ML estimates for materials that may not exist (not calculations)

WB(110) (α-MoB structure)/La(001) interface | ML-r²SCAN+rVV10 (remark: this method failed a lab check) | interfacial work of separation 2.95 J m-2
a-TeO₂-HfO₂ (molar ratio 78:22) | ML-DFT-r2SCAN (remark: a learned potential made the glass) | zero-frequency dielectric constant 18.7
Ba2MoMn2V2O2 (I-4m2) | ML-DFT-r2SCAN | bulk elastic modulus 72 GPa
Al₂Re₃GeIr₂Rh₄ (I4mm), neutral point defect v_Ir, Ir-rich limit | ML-DFT-r2SCAN | ΔEf 1.76 eV
C12H8N2O6S (Pmn21) | ML-GW (G0W0 from HSE06) | predicted band gap 4.72 eV
Y₂O₃(110) (bixbyite structure)/Ru(0001) interface | ML-r²SCAN+rVV10 (remark: this method failed a lab check) | interfacial work of separation 1.46 J m-2
AlAuMn₃ (P2₁3) | ML-DFT-r2SCAN | E_f -0.24 eV atom⁻¹
Lu₂Ge₂O₇ (P3₂) | ML-r²SCANh | electronic contribution to the dielectric constant 3.39
ZnMnScS4 (Imma) | ML-DFT-r2SCAN | G 29.1 GPa
amorphous SiO₂/Ga₃Mg interface | ML-DFT-r2SCAN (remark: a learned potential made the glass; this method failed a lab check) | effective metal work function 3.63 eV
Sc₂TeSe₂ (Immm), point defect N_Te | ML-r²SCAN+rVV10 with HSE06 band edges (remark: further charges may be stable) | trap level Et − Ev (0/1-) 0.00 eV
Bi₂Hg₂Pt₃ (Cmcm) | ML-DFT-r2SCAN | predicted band gap 0.00 eV
Hf3VGa2O2 (P3m1) | ML-DFT-r2SCAN | predicted band gap 0.00 eV
C₁₃F₁₂Br₂N₂Zn (P1̄) | ML-r²SCAN+rVV10 | E_f -0.80 eV atom⁻¹
Nb2O5 (C2/c), O migration by the vacancy mechanism, charge: -2, path: the easiest | ML-HSE06 on a learned potential's paths | migration energy barrier 1.11 eV
a-La₂O₃–SiO₂–Al₂O₃ (35.2 mol% La₂O₃, 43.8 mol% SiO₂, 21.1 mol% Al₂O₃) | ML-r²SCAN with HSE06's shift (remark: a learned potential made the glass; this method failed a lab check) | predicted Eg (Tauc) 6.09 eV
junction between AlAs and In₀.₆₈₇₅Ga₀.₃₁₂₅As₀.₅₆₂₅Sb₀.₄₃₇₅ (substrate: GaSb(110)) | ML-HSE06 with spin–orbit coupling (remark: this method failed a lab check) | VBO (AlAs − In₀.₆₈₇₅Ga₀.₃₁₂₅As₀.₅₆₂₅Sb₀.₄₃₇₅) -0.61 eV
In₂CuS₄ (P4̄2m) | ML-DFT-r2SCAN | bulk elastic modulus 42.5 GPa
OsB₂(210) (ruthenium diboride structure)/Al₃Sc(111) interface | ML-r²SCAN+rVV10 (remark: this method failed a lab check) | interfacial work of separation 3.04 J m-2
CaMo3S4 (P-1) | ML-r²SCAN+rVV10 | hole effective mass 1.77 m0
MgIn2Se4 (I-4), (102) surface | ML-r²SCAN+rVV10 | surface formation energy 0.64 J m-2
NiAl(110)–1L Bi₂Se₃ interface | ML-r²SCAN+rVV10 with HSE06 band edges (remark: this method failed a lab check) | n-type barrier height -0.71 eV
Be₂SiS₂Cl₄ (Ibam), point defect Al_Si | an ML model of the study of a defect (r²SCAN+rVV10, against HSE06's band edges, with one trapped carrier's self-interaction removed) (remark: further charges may be stable) | defect formation energy at mid-gap under the most favorable growth conditions 0.56 eV
junction between InAlAs (In content 62.5%) and InAlAs (In content 18.75%) (substrate: AlSb(001)) | ML-HSE06 with spin–orbit coupling (remark: this method failed a lab check) | CBO (In₀.₁₈₇₅Al₀.₈₁₂₅As − In₀.₆₂₅Al₀.₃₇₅As) 0.44 eV
InPb3Bi (C2/m), (021) surface | ML-r²SCAN+rVV10 | workfunction 3.92 eV
GeAs₂(130) slab (Pmc2₁), from the bulk band edges | ML-DFT-HSE06 | E_vac − E_VBM 5.35 eV
KCuCoF6 (C2/c) | ML-r²SCAN+U and HSE06 | static relative permittivity 5.86
SrVO₃/CdSe(0001) | ML-r²SCAN with HSE06 band edges (remark: this method failed a lab check) | n-type barrier height -0.28 eV
BL NbIrTe₄ | ML-r²SCAN+rVV10 (remark: this method failed a lab check) | work of adhesion 0.364 J m-2
largely disordered CaTi on amorphous Al2O3 with 7 O/nm² between them | ML-DFT-r2SCAN (remark: a learned potential made the glass) | unrelaxed work of adhesion 2.69 J m-2
In₁₀LaBa (Pmmm) | ML-DFT-r2SCAN | predicted band gap 0.00 eV
LaAsP (P21/c), Zr on La's site | an ML model of the study of a defect (r²SCAN+rVV10, against HSE06's band edges) (remark: further charges may be stable) | defect formation energy at mid-gap under the most favorable growth conditions 1.13 eV